formula, symmetry, theory, spin-splitting parameter α of the valence band [eV Å]
triclinic As₂Te₂S, No. 2, ML-r²SCAN with spin–orbit coupling, 0.0000
monoclinic Cs₃Li₂SnIO₈, No. 12, ML-r²SCAN with spin–orbit coupling, 0.0000
monoclinic KRbHgBr₄, No. 11, ML-r²SCAN with spin–orbit coupling, 0.0000
orthorhombic CaYAuS₃, No. 63, ML-r²SCAN with spin–orbit coupling, 0.0000